Predictions of a model fitted to DFT for known or invented materials (not simulated directly)

| formula | functional | remark | work of separation [J/m²] |
|---|---|---|---|
| Rh(001)/Ta2C(01−11) | ML-r²SCAN+rVV10 | this method failed a lab check | 5.19 |
| CuPd(110) on CdF2(110) (fluorite structure) | ML-r²SCAN+rVV10 | this method failed a lab check | 1.11 |
| Ta(110) on Nb-ended Nb2AlC(0001) (211 MAX structure) | ML-r²SCAN+rVV10 | this method failed a lab check | 5.22 |
| Ti(0001)/Mo2B(101) | ML-r²SCAN+rVV10 | this method failed a lab check | 5.32 |
| Mg(0001) on CaF2(110) (fluorite structure) | ML-r²SCAN+rVV10 | this method failed a lab check | 0.44 |
| Cu3Au(111) on SrO(001) (rock salt structure) | ML-r²SCAN+rVV10 | this method failed a lab check | 0.88 |
| CuPd(110)/LaAlO3(10−10) | ML-r²SCAN+rVV10 | this method failed a lab check | 1.17 |
| Pt(111)/N-terminated tungsten carbide-type TaN(0001) | ML-r²SCAN+rVV10 | this method failed a lab check | 2.61 |
| AgMg(110)/YTaO4(−111) | ML-r²SCAN+rVV10 | this method failed a lab check | 0.86 |
| Os(0001)/NaF(110) | ML-r²SCAN+rVV10 | this method failed a lab check | 0.60 |
| V(110)/Ta-terminated Ta2B(001) | ML-r²SCAN+rVV10 | this method failed a lab check | 5.03 |
| Bi(0001)/PbWO4(101) | ML-r²SCAN+rVV10 | this method failed a lab check | 0.27 |
| Ba(110)/MoN-terminated MoN(11−20) | ML-r²SCAN+rVV10 | this method failed a lab check | 2.10 |
| Al3Sc(111)/N-terminated tungsten carbide-type TaN(10−12) | ML-r²SCAN+rVV10 | this method failed a lab check | 2.54 |
| Ag(001)/LaOBr(001) | ML-r²SCAN+rVV10 | this method failed a lab check | 0.38 |
| Cu(111)/LiF(110) | ML-r²SCAN+rVV10 | this method failed a lab check | 0.53 |
| Sb(0001)/Sr-terminated SrVO3(001) | ML-r²SCAN+rVV10 | this method failed a lab check | 0.65 |
| Zn(0001)/Sr-terminated SrHfO3(010) | ML-r²SCAN+rVV10 | this method failed a lab check | 0.83 |
| In(101) on InTaO4(010) (wolframite structure) | ML-r²SCAN+rVV10 | this method failed a lab check | 0.84 |
| Cr(110)/LaInO3(100) | ML-r²SCAN+rVV10 | this method failed a lab check | 2.91 |
| Au(001)/ScPO4(100) | ML-r²SCAN+rVV10 | this method failed a lab check | 0.55 |
| Cu(001) on MgF2(100) (rutile structure) | ML-r²SCAN+rVV10 | this method failed a lab check | 0.38 |
| Li(110)/Y2SiO5(001) | ML-r²SCAN+rVV10 | this method failed a lab check | 1.15 |
| Ba(110)/Sr-terminated SrVO3(001) | ML-r²SCAN+rVV10 | this method failed a lab check | 1.08 |